Rough figures, taken from calculations and perturbed at random

Formula & System & Method & Remark & Binding energy Eb for neutral defects (> 0 is attractive) [eV] \\
\hline
monoclinic HfO2 & Si–Ba complex (Si_Hf–Ba_Hf) & approximate hybrid DFT (HSE06) & the host may rearrange around Ba_Hf–Si_Hf(0); the host may rearrange around Ba_Hf(0) & 1.76 \\